Estimates, from a fitted model

Columns: ML-estimated bulk modulus B [GPa]; ML-estimated ΔH_f [eV/atom]; ML-estimated atomic volume [Å³/atom]
LaHfZrTi, 64 -0.04 24.7
Tl$_{2}$PdBr$_{6}$, 18.5 -0.65 30.2
Sr$_{3}$N, 21.7 -0.51 36.8
CsHg2Cl5, 15.0 -1.17 30.5
Os$_{3}$C, 395 0.08 11.98
AgV$_{3}$Se$_{6}$ [#163], 63 -0.70 20.1
MnPSe$_{2.4}$S$_{0.6}$, 33.1 -0.54 23.1
CeS$_{1.98}$O$_{0.02}$, 82 -2.13 22.4
K$_{2}$PSiO$_{5}$, 52 -2.76 14.00
Al$_{2}$SnO$_{5}$, 180 -2.87 10.74
Au2C2, 82 0.56 15.74
GaHS$_{2}$, 32.4 -0.68 18.84
CrMn$_{3}$Ag$_{3}$Sb$_{4}$, 58 -0.12 21.2
Zn$_{2}$Si, 77 -0.06 17.36
BaNb$_{2}$PbSO$_{10}$, 70 -2.45 14.35
EuLuO$_{3}$, 154 -3.71 13.89